These calculated values have been blurred a little, so none is exact.

The approximate r2SCAN number for the E_bind for (La_Al–Va_Al)⁰ from La_Al⁰ + Va_Al⁰ (energy released on pairing) of a pair made of a vacant aluminum site and lanthanum incorporated on the aluminum sublattice (VAl–LaAl) in alpha-alumina (R-3c) (remark: La_Al–v_Al(0) can rearrange into a lower defect; the host may rearrange around La_Al–v_Al(0); La_Al–v_Al can rearrange into a lower defect; v_Al can rearrange into a lower defect) is about 1.49 eV.
Density functional theory with approximate r2SCAN puts the E_mig within the (0 0 1) plane for diffusion of interstitial boron in wurtzite aluminum nitride (singly negative, unpaired electrons: 2) (remark: If the spin changes on the way, to 0 unpaired electrons, the barrier in r2SCAN could be as low as 0.70 eV; In HSE06 the form with 0 unpaired electrons is 0.08 eV lower, and its own barrier is 0.64 eV) at 2.3 eV.
Question: For diffusion of interstitial nickel in hexagonal lanthanum oxide (net charge 0), what is the E_mig within the (0 0 1) plane in approximate r2SCAN? Answer: 0.7 eV.
Going by approximate r2SCAN, the grain boundary segregation free energy for the Co(S) alloy at 700 K should be about -1.2 eV.
For the hole barrier from FeP2 into BaMoO4 for the orthorhombic iron diphosphide (101)/tetragonal barium molybdate (001) interface, the approximate r2SCAN+rVV10 with HSE06 band edges value is 3.59 eV.
Based on approximate HSE06, the E_bind for neutral defects (energy released on pairing) for a pair made of cobalt at an interstitial site and tin at a substitutional site (Co_i–Sn_Si) in diamond cubic silicon (Fd-3m) is estimated at about 0.16 eV.
